Properties predicted by machine learning for known or invented materials:

With ML-DFT-r2SCAN, we obtain for a neutral Y vacancy defect in In4Pd2YCa (space group Amm2, No. 38) (yttrium chemical potential at its upper limit) a formation energy of 2.80 eV. Calculations on GaYb3C (110) (space group Pm-3m, No. 221) with ML-DFT-r2SCAN yield a surface energy of 1.10 J/m². With ML-DFT-PBEsol, we obtain for CuNb3B5 (space group P-62m, No. 189) a phonon-limited resistivity at 300 K of 18.0 μΩ cm. Calculations on Cr2LuSrO8 (space group F222, No. 22) with ML-DFT-HSE06 yield a predicted band gap of 1.44 eV. With ML-DFT-r2SCAN, we obtain for aluminum indium silicon oxide glass (Al0.73In0.17Si0.1O1.55) (remark: a learned potential made the glass) a static dielectric constant of 9.3. Calculations on a film of Sr on a-SiO2 with ML-DFT-r2SCAN (remark: a learned potential made the glass; this method failed a lab check) yield an effective work function of 2.86 eV. With an ML model of a dielectric-dependent hybrid+SOC, we obtain for PbZr0.5Ti0.5O3/YInO3 on LaAl0.25Sc0.75O3(001) (remark: this method failed a lab check) an electron barrier from the first layer into the second of 0.93 eV. Calculations on a film of cubic MgAu(100) on cubic AlSb(110) with ML-r2SCAN+rVV10 with HSE06 band edges (remark: this method failed a lab check) yield an electron barrier of 1.02 eV. Calculations on interstitial V in AlVO4 (space group Pmmn) (in the growth that favours it most) with ML-r2SCAN with HSE06 band edges (remark: further charges may be stable) yield a formation energy with Fermi level in mid gap of 1.03 eV. Calculations on the interface of InxAl1−xP (x = 0.625) with InxAl1−xAs (x = 0.4375), strained to GaAs (001) with ML-HSE06+SOC (remark: this method failed a lab check) yield a hole barrier from the first layer into the second of -0.47 eV. Calculations on a cubic RbCaF3(100)/trigonal SrMg2N2(0001) stack with ML-r2SCAN+rVV10 (remark: this method failed a lab check) yield a work of separation of 0.98 J/m². Calculations on amorphous SiO2/HfO2 with a mixed-oxide dipole layer (75% Sn, 25% Zr) with ML-DFT-r2SCAN (remark: a learned potential made the glass; this method failed a lab check; the HfO2 is largely crystalline) yield a threshold shift of -0.057 V. Calculations on an orthorhombic Pb3O4(110)/tetragonal ScVO4(110) stack with ML-r2SCAN+rVV10 (remark: this method failed a lab check) yield a work of separation of 0.43 J/m². With ML-DFT-r2SCAN, we obtain for Gd4NaS5 (space group Immm, No. 71) a predicted band gap of 0.00 eV. With ML-r2SCAN+rVV10, we obtain for Be16Te3SeS12 (space group P-4m2, No. 115) a mean lattice thermal conductivity with one isotope of each element at 300 K by the Boltzmann equation in r2SCAN of 50 W/(m K). Calculations on an O-on-Cl antisite defect in Si2TaO8Se2Cl (space group P4/nmm, No. 129) with ML-r2SCAN with HSE06 band edges (remark: further charges may be stable) yield a transition level above valence band (0/-1) of 1.60 eV. With ML-r2SCAN with HSE06 band edges, we obtain for CaSi on top of Ge(111) (remark: this method failed a lab check) an electron barrier of 0.57 eV. Calculations on Sn8Hf7Sr8S31 (space group Pnma, No. 62) with ML-r2SCAN+rVV10 yield a bulk modulus of 48.2 GPa. With ML-DFT-HSE06, we obtain for K8Tl3Nb2O6F9 (space group I4mm) a predicted band gap of 2.74 eV. Calculations on Zn2(SeO3)F2 (space group Pnma) with ML-DFT-HSE06 yield a predicted band gap of 5.99 eV. Calculations on Cu3Ni on amorphous HfO2 with ML-DFT-r2SCAN (remark: a learned potential made the glass; this method failed a lab check) yield an effective work function of 4.12 eV. With ML-r2SCAN+rVV10, we obtain for Se-Te-Si-Ge glass (44 at.% Te, 7 at.% Si and 4 at.% Ge, balance Se) (remark: a learned potential made the glass) a density of 4.80 g/cm³. With ML-r2SCAN+rVV10, we obtain for the (103) surface of CuZnGaSe3 (space group I-42d) an ionization energy of 5.23 eV. Calculations on K2GeH6 (311) (space group Fm-3m, No. 225) with ML-DFT-r2SCAN yield a surface energy of 0.15 J/m².